A fitted model's guesses for known or invented materials (not calculations).

Q: What does ML-r2SCAN+rVV10 give for AlScBa₂Se₅(010) (Cmc2₁)?
A: The surface energy γ is 0.60 J m⁻².